Estimates, from a fitted model

For each compound: ML-estimated band gap [electron-volts]; ML-estimated highest zone-center phonon frequency [wavenumbers]
Cs4GeS4: 3.23, 409
LiGdTe2: 1.74, 214
K4PbBr6: 3.85, 146
Ca3Mn0.96Ni1.04O6 (space group R-3c, #167): 2.12, 647
GaB2P3 (space group Cc): 2.05, 736
Hf0.6Ti0.4Se2: 0.39, 263
YV0.85As0.15O4: 3.67, 897
Ce0.7Dy0.3SbSe2O (space group P4/nmm, #129): 0.60, 407
VSbS2O8: 2.54, 1189
Cs4B6Ge3O17: 5.51, 1306
RbCu0.9Zn0.1ZrSe3: 0.95, 243
Al2Si4Ni6O17: 4.37, 978
Cs2Ga2Se4.9S0.1: 2.23, 335
RbTlF4: 4.70, 435
Tb2CoIrO6: 0.55, 644
BaCuNdSe3: 1.94, 190
LiCdB3S6: 3.16, 935
Co2.94Ni0.06O4: 1.50, 662
Tl0.4Ag0.6SbTe2: 0.32, 146
RbNbV0.06Ge2.94O9: 3.85, 995
Ga6MoO12: 3.51, 910
Bi2Te1.16Se1.84 (space group R-3m, #166): 0.24, 158
N0.99O0.01: 7.51, 2465
GaAs0.71Sb0.29: 0.90, 261
CsNbW0.5Mo0.5O6: 3.22, 1044
Zr3ScN5: 1.62, 708
Ga2S6PbGe: 2.50, 444
ZrPb4S6: 1.12, 289
Sr2SmTaO6: 4.44, 780
C16H8F2Br0.2N1.8O2: 1.62, 3353
EuCr0.04Sc0.96CuS3 (space group Cmcm, #63): 1.56, 334
Al4C4Te (space group P6_3mc, #186): 1.85, 974